Estimates, from a fitted model

Columns: ML-estimated effective electron mass [m₀]; ML-estimated bulk modulus [GPa]; ML-estimated rigidity modulus [GPa]; ML-estimated Debye temperature [K]; ML-estimated formation enthalpy per atom [eV/atom]
PbAg2Br4, 0.53, 22.0, 7.0, 110, -0.68
CdAlSiP3, 0.376, 88, 42.3, 390, -0.44
Be0.4In1.7Cu0.75Sn0.15O4, 1.21, 160, 59, 430, -1.77
Te0.17MoSe1.83, 0.65, 49.1, 34.6, 250, -0.73
Zn2Nd2SiO7, 0.460, 134, 56, 440, -3.03
FeZn3Se3S, 3.53, 60, 25.9, 270, -0.76
YbK3S3 (R3m, No. 160), 4.42, 29.3, 13.8, 230, -1.73
CdS0.63Se0.37, 0.161, 58, 17.3, 200, -0.76
Bi6MgSe10, 0.162, 46.2, 20.7, 180, -0.43
Ag0.9K0.1Br, 0.302, 29.8, 7.9, 130, -0.63
Zn0.54Cd0.46S, 0.205, 68, 24.2, 270, -0.90
KBeSb, 0.453, 31.2, 22.7, 280, -0.32
O0.15N0.85, 4.45, 7.8, 4.12, 200, 0.53
Bi4ZnZrTe4S5, 0.244, 42.0, 18.6, 180, -0.56
Cd2Si, 0.155, 63, 33.3, 270, 0.02
SiTe4Hg2, 0.124, 31.3, 14.6, 140, -0.18
Cd6SiP10, 0.266, 66, 30.7, 300, -0.23
MnMg3O5, 2.83, 161, 95, 700, -2.73
Ho3Cs10Ge2As9, 0.62, 20.3, 9.3, 140, -0.76
MgSe0.5S0.5, 0.358, 66, 42.9, 420, -1.64
Zn2GaLuO5, 0.321, 155, 59, 430, -2.51
Pd0.097Pt0.873S2, 0.390, 49.8, 35.0, 250, -0.35
Pb0.69Sn0.31Se, 0.0498, 51, 26.3, 180, -0.47
CdAs1.7P0.3, 0.241, 45.3, 22.3, 220, -0.10
Sr3Se4, 0.460, 41.9, 21.4, 230, -1.93
Si0.02Ge0.98, 0.069, 74, 49.8, 370, -0.03
AlCdGaSiSb4, 0.085, 57, 28.2, 250, -0.13
RbPrC2O6, 1.21, 54, 25.1, 340, -2.38
NiLa2Na2Te5, 0.93, 34.1, 15.3, 180, -1.25
FeCd3Te4, 1.11, 38.8, 14.3, 160, -0.38
MoYbSe2, 1.81, 83, 35.6, 230, -1.23
Cd0.08Hg0.92Te (F-43m, No. 216), 0.0285, 43.0, 14.3, 140, -0.19